Estimates, from a fitted model

Each compound, then its ML-estimated thermal conductivity [W/(m K)]
LiBiSCl2 | 0.83
Cd0.11Sr0.89F2 | 2.70
rubidium triiodide | 0.457
Cr7Sb2As8 | 3.31
TmNiAs | 5.4
Gd3O6Y | 4.86
Zr1.0752Hf0.0448Ir0.98Sb0.9 | 7.0
PbTiSe3 | 0.62
Cd0.83Be0.17Te | 1.65
YLu3O6 | 7.6
FZr4 | 12.1
Li2SeO3 | 2.01
AlNiSb (F-43m, #216) | 32.6
CoBr | 3.02
RbSiTe3 (R-3, #148) | 0.69
AgBSeO | 1.33
LiGa3CoO6 | 3.76
GeO1.8Cl0.2 | 6.3
YbCoTeO5 | 3.97
TaAgC0.02Se1.98O7 | 1.46
Cs4Fe0.6Co0.4O3 | 0.78
Co4SnIr | 14.9
SrSn(VO4)2 | 3.30
CrCu0.99Li0.01S2 | 1.02
K5Na9Tl2O8 | 1.64
Zn0.714Ga0.195Se0.2S0.8 | 4.22
AgScO1.7N0.3 | 2.66
Cu12Bi4S13 | 0.54
HgSbO2N | 1.72
La3Zn2Si2P7 | 2.33
CrSe3 | 2.48
Br5KSi | 0.481